Output of a DFT surrogate for possibly hypothetical materials (not first-principles results):

Task: estimate the ML-r2SCAN with HSE06 band edges result for the iridium oxide–c-BN(110) interface (remark: this method failed a lab check).
Answer: barrier height ΦBn 4.56 eV

Task: estimate the ML-r2SCAN with HSE06 band edges result for the titanium monosilicide–aluminum nitride (10-10) interface (remark: this method failed a lab check).
Answer: barrier height ΦBn 2.46 eV

Task: estimate the ML-r2SCAN with HSE06 band edges result for the IrGe–gallium nitride (000-1) interface (remark: this method failed a lab check).
Answer: barrier height ΦBn 0.90 eV

Q: What does ML-r2SCAN with HSE06 band edges give for the titanium trialuminide–germanium(100) interface (remark: this method failed a lab check)?
A: The barrier height ΦBn is 0.43 eV.

Task: estimate the ML-r2SCAN with HSE06 band edges result for the YNi3–α-Ga2O3(0001) interface (remark: this method failed a lab check).
Answer: barrier height ΦBn 0.09 eV

Q: What does ML-r2SCAN with HSE06 band edges give for the YRh2–SiGe(110) interface (remark: this method failed a lab check)?
A: The barrier height ΦBn is 0.65 eV.

Task: estimate the ML-r2SCAN with HSE06 band edges result for TiTe on ZnO(000-1) (remark: this method failed a lab check).
Answer: barrier height ΦBn 0.04 eV

Q: What does ML-r2SCAN with HSE06 band edges give for the VNi2Ga–germanium(100) interface (remark: this method failed a lab check)?
A: The barrier height ΦBn is 0.48 eV.

Task: estimate the ML-r2SCAN with HSE06 band edges result for LaIr5 on AlN(0001) (remark: this method failed a lab check).
Answer: barrier height ΦBn 3.01 eV

Task: estimate the ML-r2SCAN with HSE06 band edges result for the PtIn2–O-terminated diamond(110) interface (remark: this method failed a lab check).
Answer: barrier height ΦBn 3.64 eV

Task: estimate the ML-r2SCAN with HSE06 band edges result for the ditantalum boride–gallium nitride (10-10) interface (remark: this method failed a lab check).
Answer: barrier height ΦBn 0.67 eV

Q: What does ML-r2SCAN with HSE06 band edges give for the gadolinium monosilicide–zinc selenide (001) interface (remark: this method failed a lab check; 4f levels left out)?
A: The barrier height ΦBn is 0.68 eV.

Q: What does ML-r2SCAN with HSE06 band edges give for the BePd–germanium(111) interface (remark: this method failed a lab check)?
A: The barrier height ΦBn is 0.64 eV.

Q: What does ML-r2SCAN with HSE06 band edges give for the PtSn4–gallium nitride (10-10) interface (remark: this method failed a lab check)?
A: The barrier height ΦBn is 1.08 eV.

Task: estimate the ML-r2SCAN with HSE06 band edges result for CrB on Ga2AsP(110) (remark: this method failed a lab check).
Answer: barrier height ΦBn 0.86 eV

Q: What does ML-r2SCAN with HSE06 band edges give for the dinickel silicide–zinc oxide (10-10) interface (remark: this method failed a lab check)?
A: The barrier height ΦBn is -0.14 eV.

Q: What does ML-r2SCAN with HSE06 band edges give for the dititanium nitride–gallium nitride (000-1) interface (remark: this method failed a lab check)?
A: The barrier height ΦBn is 0.76 eV.

Q: What does ML-r2SCAN with HSE06 band edges give for the ruthenium diboride–beryllium telluride (001) interface (remark: this method failed a lab check)?
A: The barrier height ΦBn is 1.69 eV.

Q: What does ML-r2SCAN with HSE06 band edges give for the ytterbium–diamond(110) interface (remark: this method failed a lab check)?
A: The barrier height ΦBn is 4.13 eV.

Q: What does ML-r2SCAN with HSE06 band edges give for the ditungsten boride–cadmium telluride (001) interface (remark: this method failed a lab check)?
A: The barrier height ΦBn is 0.41 eV.

Q: What does ML-r2SCAN with HSE06 band edges give for PtBi on Si(001), with segregated Zn (remark: this method failed a lab check)?
A: The barrier height ΦBn is 0.66 eV.

Task: estimate the ML-r2SCAN with HSE06 band edges result for CuZn on BAs(001) (remark: this method failed a lab check).
Answer: barrier height ΦBn 1.37 eV

Q: What does ML-r2SCAN with HSE06 band edges give for the TiCu–β-Ga2O3(-201) interface (remark: this method failed a lab check)?
A: The barrier height ΦBn is -0.29 eV.

Q: What does ML-r2SCAN with HSE06 band edges give for the Y5Ge3–6H-SiC(0001) interface (remark: this method failed a lab check)?
A: The barrier height ΦBn is 0.83 eV.